Output of a DFT surrogate for known or invented materials.

We ran ML-r2SCAN+rVV10 on Ir(111)/WC-terminated ζ-Fe2N-structured W$_2$C(110) (remark: this method failed a lab check) and found that its min(W$_{sep}$, 2γ_metal) is 4.82 J m-2.
We ran ML-r2SCAN+rVV10 on W(110)/rutile-structured IrO$_2$(101) (remark: this method failed a lab check) and found that its min(W$_{sep}$, 2γ_metal) is 4.78 J m-2.
We ran ML-r2SCAN+rVV10 on Sr(001)/Y-terminated aluminium diboride-structured YB$_2$(11$\bar{2}$1) (remark: this method failed a lab check) and found that its min(W$_{sep}$, 2γ_metal) is 0.84 J m-2.
When Pd(111)/CuAl2-structured Ni$_2$B(101) is calculated with ML-r2SCAN+rVV10 (remark: this method failed a lab check), the min(W$_{sep}$, 2γ_metal) is 3.73 J m-2.
When Cu$_3$Au(111)/orthorhombic perovskite-structured LaScO$_3$(100) is calculated with ML-r2SCAN+rVV10 (remark: this method failed a lab check), the min(W$_{sep}$, 2γ_metal) is 1.12 J m-2.
When Os(0001)/rock salt-structured TiC(001) is calculated with ML-r2SCAN+rVV10 (remark: this method failed a lab check), the min(W$_{sep}$, 2γ_metal) is 3.70 J m-2.
When Pt(001) on Ti-ended Ti5Si3(10−11) (Mn5Si3 structure) is calculated with ML-r2SCAN+rVV10 (remark: this method failed a lab check), the min(W$_{sep}$, 2γ_metal) is 4.95 J m-2.
We ran ML-r2SCAN+rVV10 on Ca(001)/CuAl2-structured Ta$_2$Si(101) (remark: this method failed a lab check) and found that its min(W$_{sep}$, 2γ_metal) is 1.09 J m-2.